Approximate values: calculated results with some random noise added.

For C on O's site next to Ta on Zr's site in monoclinic ZrO2 (P21/c), the approximate r2SCAN lowest calculated energy vs. the NN pair (charge -1, separation 4.47 Å) is 0.7 eV.
For the Mg_C-Sn_C complex in C (carbon) (Fd-3m, No. 227), approximate r2SCAN gives the lowest calculated energy vs. the NN pair (charge -2, separation 2.95 Å) as 0.01 eV.
Next is the C_Ga-F_N complex in hexagonal gallium nitride, where approximate r2SCAN puts the lowest calculated energy vs. the NN pair (charge +3, separation 3.23 Å) at about 2.14 eV.
The lowest calculated energy vs. the NN pair (charge 0, separation 5.68 Å) obtained with approximate r2SCAN for the Sn_Ge-Sn_Ge complex in alpha-germanium is -0.09 eV.
Entry for the As_Si-P_C complex in 4H-silicon carbide (remark: As_Si–P_C(+2) can rearrange into a lower defect): approximate r2SCAN lowest calculated energy vs. the NN pair (charge +2, separation 3.61 Å) = -0.17 eV.
Applied to the Al_Ga-Ca_Ga complex in hexagonal gallium nitride, approximate r2SCAN gives the lowest calculated energy vs. the NN pair (charge -1, separation 4.5 Å) as about 0.0 eV.
Entry for Be on Al's site next to S on N's site in wurtzite AlN (P63mc): approximate r2SCAN lowest calculated energy vs. the NN pair (charge 0, separation 3.64 Å) = 1.04 eV.
In approximate r2SCAN, the lowest calculated energy vs. the NN pair (charge -1, separation 4.36 Å) associated with the Ge_Si-Sc_Si complex in 4H-silicon carbide (P6₃mc, No. 186) is -0.08 eV.
Approximate r2SCAN | the Ge_Zr-Mg_Zr complex in monoclinic zirconia (P2₁/c, No. 14) | lowest calculated energy vs. the NN pair (charge -2, separation 4.56 Å) | 0.20 eV
With the approximate r2SCAN functional, the lowest calculated energy vs. the NN pair (charge -1, separation 3.35 Å) for the N_O-Si_Ge complex in rutile germanium dioxide (P4₂/mnm, No. 136) works out to 0.1 eV.
Method: approximate r2SCAN; property: lowest calculated energy vs. the NN pair (charge -2, separation 4.86 Å); structure: the Al_Zn-v_In complex in InGaZnO₄ (IGZO) (P2/m, No. 10, atomically ordered alloy) (remark: Al_Zn–v_In can rearrange into a lower defect); value: about -0.01 eV.
The approximate r2SCAN prediction for the lowest calculated energy vs. the NN pair (charge 0, separation 4.77 Å) of the F_O-Sc_Hf complex in ordered Hf₀.₅Zr₀.₅O₂ (Pc, No. 7, atomically ordered alloy) is about 0.6 eV.
